Estimates for ideal, clean interfaces

cubic Y2C3(110)/tetragonal V3B2(201) junction
functional: ML-predicted r2SCAN+rVV10
interface separation energy: 3.02 J/m2

Na(110) in contact with Mo-ended SrMoO3(001)
functional: ML-predicted r2SCAN+rVV10
remark: this method has passed no lab check, and failed one on pairs that react
work of interfacial separation per unit area: 0.91 J/m2